Surrogate-model predictions

surrogate HSE06 run on C-type Sc2O3, nearest-neighbour pair of an extra Cl atom between lattice sites and a single B atom replacing Sc (remark: shallow levels aren't counted) finished: 0/-1 level relative to the VBM = 3.85 eV
ML-predicted HSE06 run on cubic Y2O3 (space group Ia-3), N on O's site next to Na on Y's site (remark: shallow levels aren't counted) finished: location of ε(-2/-3) above the valence band edge = 3.48 eV
ML-predicted HSE06 run on α-quartz SiO2, Be_i defect as a nearest neighbour of a single Li interstitial finished: binding energy (positive if they attract) (between neutral defects) = 0.65 eV
ML-HSE06 run on silicon, In on Si's site next to interstitial N finished: complex binding energy, In_Si(-1) + N_i(+1) → In_Si–N_i(0) = 1.09 eV